compound & space group & case & functional & remark & result \\
\hline
Si0.4375Ge0.5Sn0.0625/Si1−xGex (x = 0.9375), pseudomorphic on Ge(001) & - & - & ML-HSE06+SOC & this method failed a lab check & valence band offset of Si0.4375Ge0.5Sn0.0625 with respect to Si0.0625Ge0.9375 -0.20 eV \\
MgGa6GeP8 & I-42m, no. 121 & Ga diffusion via vacancies, ion charge: 3, path: the easiest & ML-r²SCAN+rVV10 on a learned potential's paths & - & migration energy 1.79 eV \\